Surrogate-model predictions

Crystal, Functional, Remark, Work of separation [J/m²]
Nb3Si2(100) (P4/mbm) on Cu3Sn(001) (Pmmn), estimated r²SCAN+rVV10, -, 2.99
Im-3m Na(110) on I4/mcm Hf2Si(211), estimated r²SCAN+rVV10, -, 1.17
Hf5Ge3(0001) (P6_3/mcm) on SrF2(111) (Fm-3m), estimated r²SCAN+rVV10, this method failed a lab check: work of separation, 1
Co2AlSi2(11-20) (P-3m1) on YbPd(110) (Pm-3m), estimated r²SCAN+rVV10, -, 2.86
Pm-3n Nb3Sn(100) on P63/mcm Ti5Si3(10-10), estimated r²SCAN+rVV10, -, 3.87
YNi2(111) (Fd-3m) on NiAs(10-10) (P6_3/mmc), estimated r²SCAN+rVV10, -, 3.31
SrSnO3(010) (Pnma) on ZnGa2Se4(100) (I-4), estimated r²SCAN+rVV10, -, 0.38
ScPt3(111) (Pm-3m) on LaInO3(110) (Pnma), estimated r²SCAN+rVV10, this method failed a lab check: work of separation, 2.22